Output of a DFT surrogate for possibly hypothetical materials (not first-principles results).

Li4FeH6 (R-3c), (11-20) surface by ML-r²SCAN => surface energy 0.5 J/m²
Hf2Ti6N8Te(411) surface (No. 139) by ML-r²SCAN => surface energy 1.1 J/m²
Ca2Hf12ScC8N4(001) surface (No. 6) by ML-r²SCAN => surface energy 0.9 J/m²
Mg3MnSe4(113) surface (No. 115) by ML-r2SCAN+rVV10 => surface energy 0.7 J/m²